Task: estimate the ML-r²SCAN result for Mg2BeSe3 (Cc).
Answer: effective mass of electrons 0.32 m0

Q: What does ML-r²SCAN give for Li₂ZrP₂ (No. 164)?
A: The direction-averaged coefficient of linear thermal expansion (CLTE) at 300 K is 17.1 ppm/K.

Task: estimate the ML-r²SCAN result for Sc2Pt7Au (P4/mmm).
Answer: bulk modulus B 211 GPa

Task: estimate the ML-r²SCAN result for Hf₂Ni₆Pt (No. 12).
Answer: estimated energy band gap 0.00 eV

Q: What does ML-r2SCAN+rVV10 give for Pm-3m BaNbO3(100) on P42/nmc HfO2(101) (remark: this method failed a lab check)?
A: The work of separation is 1.51 J/m2.

Q: What does ML-r²SCAN give for a neutral O vacancy in C14H26N2O12Zn (P-1) (O-rich)?
A: The ΔEf is 2.80 eV.

Task: estimate the ML-r2SCAN with HSE06's shift result for non-crystalline Nb₂₁.₆Al₉.₇O₆₈.₇ (remark: a learned potential made the glass; this method failed a lab check).
Answer: estimated band gap energy by the Tauc method 4.29 eV

Task: estimate the ML-r2SCAN+rVV10 result for Sr3Ag2Te4 (P21/m).
Answer: estimated energy band gap 1.54 eV

Task: estimate the ML-r²SCAN result for non-crystalline Si₂₉.₇Hf₃.₇O₆₆.₇ (remark: a learned potential made the glass).
Answer: ε(0) 4.54

Q: What does ML-r²SCAN give for LaRh₂SnAs (No. 129)?
A: The shear modulus G is 44.8 GPa.

Task: estimate the ML-r2SCAN+rVV10 result for ScNiTiS₅ (No. 146).
Answer: formation energy from the elements -1.27 eV/atom

Task: estimate the ML-r²SCAN result for the (221) facet of CoNi₃Ge₈ (No. 221).
Answer: electron work function 4.62 eV

Task: estimate the ML-r²SCAN result for SrRhV₂O₈ (No. 164).
Answer: formation energy from the elements -2.25 eV/atom

Task: estimate the ML-r2SCAN+rVV10 with HSE06 band edges result for R-3m NaN3(01-12) on P63/mmc MoS2(0001).
Answer: VBO (film − the substrate) -0.32 eV

Q: What does ML-r²SCAN give for InC₃Al₂ (No. 227)?
A: The formation energy from the elements is 0.21 eV/atom.

Task: estimate the ML-r²SCAN result for the (001) facet of NiMn₂ (No. 12).
Answer: electron work function 4.15 eV